None of the values below was calculated or measured; each is a machine-learned estimate of what the named method would yield. Some random noise has been added.

Q: What is the estimated HSE06 hybrid DFT E_bind for neutral defects (positive means attraction) for the complex formed by interstitial Cl and interstitial Zn in aluminum nitride? A: 3.4 eV.
[estimated HSE06 hybrid DFT] The binding energy (positive if they attract) (between neutral defects) for a vanadium interstitial defect neighboring a F interstitial defect in zinc blende ZnS (F4̄3m, cubic) is 3.75 eV.
At the estimated r2SCAN+rVV10 level, the work of adhesion (energy per area to part the interface into relaxed surfaces, leaving the impurity where the energy is lower) for a layer of Tl(0001) on a substrate of PtCoO₂(112̄0) with N impurities at 4.6e14 cm⁻² sandwiched between them (remark: this method has passed no lab check, and failed one on pairs that react) is 1.6 J m-2.
Next is the (V$_{\mathrm{W}}$–P$_{\mathrm{S}}$) defect complex in 2H-tungsten disulfide (P6$_{3}$/mmc), where estimated HSE06 hybrid DFT puts the binding energy (positive if they attract) (between neutral defects) at about 0.8 eV.
Estimated r2SCAN+rVV10 | Mg(0001) on baddeleyite-structured HfO₂(1̄11) with H at 0.80 monolayer coverage between them (remark: this method failed a lab check: a work of adhesion's change between two substrates) | work of separation | 1.22 J m-2
Here the work of adhesion (energy per area to part the interface into relaxed surfaces, leaving the impurity where the energy is lower) for Zn(0001)/Ti-terminated Ti₅Si₃(101̄1) with O at 0.43 monolayer coverage between film and substrate (remark: this method has passed no lab check, and failed one on pairs that react) is given by estimated r2SCAN+rVV10 as about 0.9 J m-2.
Checked the estimated r2SCAN+rVV10 relaxed work of adhesion for RuAl(110) on bixbyite-structured In₂O₃(110) with a sheet density of 5.5e14 O atoms per cm² trapped beneath the film (remark: this method failed a lab check: a work of adhesion's change between two substrates) and got 1.70 J m-2.
According to estimated r2SCAN meta-GGA, the minimum segregation energy (interface minus semiconductor interior, at the most favourable site) for one Pt atom in an interstitial position at the interface of PdGa (relaxed from COD 8103055) on Si(110) (remark: an idealized interface) equals -2.38 eV.
According to estimated HSE06 hybrid DFT, the E_bind (neutral pair from neutral constituents, isolated defects minus complex) for a defect pair of a F interstitial and Sb at the Hf position (F(i)–Sb(Hf)) in zircon-type hafnium silicate equals about 5.36 eV.
The estimated r2SCAN meta-GGA film-substrate work of separation (including relaxation, with the impurity remaining on the surface where it is more stable) for Ru(0001) on Zr-terminated CaZrO₃(010) with 0.27 ML of P where the two meet (remark: not checked against measurements) is about 0.6 J m-2.
The predicted segregation energy (negative when the best interface site is more stable than a site inside the semiconductor) for the VRh₃/Ge(001) interface with substitutional B (remark: an idealized interface), using estimated r2SCAN meta-GGA, is -0.48 eV.
Density functional theory with estimated r2SCAN meta-GGA puts the work of separation after relaxation for the Ni(001)-on-SrO-terminated SrTiO₃(001) interface carrying B at an areal density of 9.2 nm^-2 (remark: not checked against measurements) at 2.08 J m-2.
